Output of a DFT surrogate for possibly hypothetical materials (not simulated directly).

With ML-r²SCAN, we obtain for Y3Al10In5Rh6 (P-6m2, no. 187) a lowest plasmon of 15.0 eV. With ML-r²SCAN+rVV10, we obtain for Mo3CoP4 (P63/mmc, no. 194) a lowest plasmon of 22.9 eV. With ML-r²SCAN, we obtain for Ba2Co2Rh3Ir4 (Fmmm, no. 69) a lowest plasmon of 11.4 eV. Calculations on CuOGa3 (P21/m, no. 11) with ML-r²SCAN yield a lowest plasmon of 14.0 eV.